Formula  Symmetry  Functional  Absorption cross section per unit volume of a small sphere in water from 400 to 700 nm [μm²/μm³]
Y2Ru2Al  Pca21  ML-DFT-r2SCAN  13.3